- hexagonal Hf₇Bi₂Sb₇Pd₁₇ in P6₃/mmc: ML-r2SCAN meta-GGA ρ(300 K) 95 μΩ·cm
- cubic Ca₄NbAl₂Ni₂Ru₂ in Fm-3m: ML-r2SCAN meta-GGA ρ(300 K) 61 μΩ·cm